Estimated by a model fitted to DFT

ML-estimated r²SCAN+rVV10 gives Im-3m Na(100) on Pbcn Rh2S3(010) (remark: this method failed a lab check: work of separation) a work of separation of 1.62 J/m².
ML-estimated r²SCAN+rVV10 predicts that the Hf₅Te₄(100)/FeNi₃(110) interface has a work of separation of 2.61 J/m².
ML-estimated r²SCAN+rVV10 gives the PdSb₂(111)/Tm(0001) interface a work of separation of 3.3 J/m².
ML-estimated r²SCAN+rVV10 predicts that the Cu₂SnTe₃(010)/Pb₂OClF(111) interface (remark: this method failed a lab check: work of separation) has a work of separation of 0.36 J/m².
ML-estimated r²SCAN+rVV10 gives the YPt₃(110)/LaSb₅O₁₂(101̄4) interface (remark: this method failed a lab check: work of separation) a work of separation of 2.43 J/m².
ML-estimated r²SCAN+rVV10 predicts that the WSi₂(001)/BiFeO₃(112̄0) interface (remark: this method failed a lab check: work of separation) has a work of separation of 2.58 J/m².
ML-estimated r²SCAN+rVV10 gives the TaN(101̄1) [P6̄m2]/VB₂(101̄1) interface a work of separation of 5.9 J/m².
ML-estimated r²SCAN+rVV10 gives Pnma YCuS2(100) on P63mc InN(11-20) a work of separation of 1.05 J/m².